Surrogate-model predictions

Crystal & System & Functional & Result \\
\hline
monoclinic HfO2 & B-on-Hf substitution with substitutional Sn on the Hf site as its nearest neighbour & ML-estimated HSE06 & binding energy with the Fermi level at the host's own trapped hole's level 0.35 eV \\
3C-SiC & S on Si's site next to interstitial Cr & ML-estimated HSE06 & binding energy (positive if they attract) (S_Si(0) + Cr_i(0) → S_Si–Cr_i(0)) 1.59 eV \\